Sc2Cr3Si4 (P21/c) by ML-r²SCAN -> plasma frequency 1.30 eV
BaAu₂Zn₄ (#5) by ML-r²SCAN -> plasma frequency 4.19 eV
Fe₅Si₃Ir₁₅Ru₅ (#29) by ML-r²SCAN -> plasma frequency 2.25 eV
Cu₂FVSe₄ (#121) by ML-r²SCAN -> plasma frequency 2.09 eV
Hf₂TaRh (#123) by ML-r²SCAN -> plasma frequency 4.81 eV
HfTaPd (#123) by ML-r²SCAN -> plasma frequency 4.74 eV
LaFe (R-3m) by ML-r2SCAN+rVV10 -> plasma frequency 2.46 eV
Zr₄C₃H₂ (#166) by ML-r²SCAN -> plasma frequency 3.98 eV
BaInSn (#194) by ML-r²SCAN -> plasma frequency 1.61 eV
ScNb₆Si₆Ni₅ (#12) by ML-r²SCAN -> plasma frequency 2.00 eV
Y21Mg14Te3Se2 (P-1) by ML-r²SCAN -> plasma frequency 1.43 eV
V₃CuRu₄ (#139) by ML-r²SCAN -> plasma frequency 3.44 eV
Nb₃W₃Mo₂ (#71) by ML-r²SCAN -> plasma frequency 7.02 eV
Co3Zn4 (I4/mmm) by ML-r²SCAN -> plasma frequency 6.10 eV
Pm2Ni4Ag3 (Amm2) by ML-r2SCAN+rVV10, from the Fermi surface -> mean plasma frequency 3.18 eV
BaRh₂Si (#59) by ML-r²SCAN -> plasma frequency 3.08 eV